A fitted model's guesses (not calculations)

P63/mmc SrIn2P2(10-10) on P4mm BaTiO3(110)
functional: ML-r2SCAN+rVV10 with HSE06 band edges
VBO (SrIn2P2 − BaTiO3): 3.6 eV

Sc4MgO (space group C2/c, monoclinic), point defect V_O^{0}, O-rich
functional: ML-r2SCAN
formation energy: 6.5 eV

N5H4 (space group I-42m, tetragonal), (110) surface plane
functional: ML-r2SCAN+rVV10
IP: 6.2 eV

NiSi2(111)/MoS2 monolayer contact
functional: ML-r2SCAN+rVV10 with HSE06 band edges
remark: this method failed a lab check
Schottky barrier to the conduction band: 0.5 eV

a-POxNy (O:N = 80:20)
functional: ML-r2SCAN+rVV10
remark: a learned potential made the glass
per-atom formation energy: -2.0 eV per atom

NaTh2AgSb2S2 (space group P-4m2)
functional: ML-r2SCAN
predicted band gap: 0.0 eV

Sc4C3N (space group R-3m, rhombohedral), C/N site exchange, charge: 0
functional: ML-r2SCAN
formation energy of a close antisite pair: -0.3 eV

La7Mg4InAg (space group C2/m, monoclinic)
functional: ML-r2SCAN
Drude plasma frequency: 2.1 eV

In0.625Ga0.375As0.6875P0.3125/Al0.8125Ga0.1875As0.75Sb0.25 heterojunction, (001) orientation, at the in-plane lattice constant of InP
functional: ML-HSE06 + SOC
remark: this method failed a lab check
VBO (In0.625Ga0.375As0.6875P0.3125 − Al0.8125Ga0.1875As0.75Sb0.25): 0.0 eV

a-Hf0.64Mg0.36O1.64
functional: ML-r2SCAN
remark: a learned potential made the glass
static dielectric constant ε0: 17

AlHfTaO6 (space group P21/c, monoclinic)
functional: ML-r2SCAN
mh*: 2.9 m_e

Zn3InN3 (space group Cmc21, orthorhombic), (110) surface plane
functional: ML-r2SCAN
E_vac − EF: 4.8 eV